Estimates from a network trained on simulations for possibly hypothetical materials (not first-principles results):

milotaite (PdSbSe) by ML-r²SCAN => mean linear thermal expansion at 300 K 10.7 ppm/K
V18Ga2FeSi3 [R3m] by ML-r2SCAN, quasi-harmonic to first order => mean linear thermal expansion at 300 K by r2SCAN 8.0 10⁻⁶/K
Y4Ga2O9 [P2_1/c] by ML-r2SCAN, quasi-harmonic to first order => mean linear thermal expansion at 300 K by r2SCAN 6.3 10⁻⁶/K
La5Ge3 [P6_3/mcm] by ML-r²SCAN => mean linear thermal expansion at 300 K 11.1 ppm/K
Si10Sn3 [Fm-3m] by ML-r2SCAN, quasi-harmonic to first order => mean linear thermal expansion at 300 K by r2SCAN 5.1 10⁻⁶/K
Si3Au4Zn2 [Amm2] by ML-r2SCAN, quasi-harmonic to first order => mean linear thermal expansion at 300 K by r2SCAN 13.5 10⁻⁶/K
Ta2Al2B3 [Cmcm] by ML-r2SCAN, quasi-harmonic to first order => mean linear thermal expansion at 300 K by r2SCAN 7.0 10⁻⁶/K
ScZn3Sb4N4 [I41/amd] by ML-r2SCAN+rVV10, quasi-harmonic to first order => mean linear thermal expansion at 300 K by r2SCAN 9.4 10⁻⁶/K
B31 rhodium silicide by ML-r2SCAN, quasi-harmonic to first order => mean linear thermal expansion at 300 K by r2SCAN 8.5 10⁻⁶/K
In2Te3Se2 [Cm] by ML-r2SCAN+rVV10, quasi-harmonic to first order => mean linear thermal expansion at 300 K by r2SCAN 13.4 10⁻⁶/K
HfCuC7 [P6/mmm] by ML-r²SCAN => mean linear thermal expansion at 300 K 8.4 ppm/K
RuICl2 [Pnma] by ML-r2SCAN+rVV10, quasi-harmonic to first order => mean linear thermal expansion at 300 K by r2SCAN 20.9 10⁻⁶/K
Ta2Se [P4/nmm] by ML-r2SCAN+rVV10 => mean linear thermal expansion at 300 K 10.8 ppm/K
VW3Cr4 [P4/mmm] by ML-r²SCAN => mean linear thermal expansion at 300 K 5.7 ppm/K
Fe2ZnGa [P4/mmm] by ML-r2SCAN, quasi-harmonic to first order => mean linear thermal expansion at 300 K by r2SCAN 14.0 10⁻⁶/K
Ni2GeW2O8 [R3] by ML-r2SCAN+U => mean linear thermal expansion at 300 K 7.1 ppm/K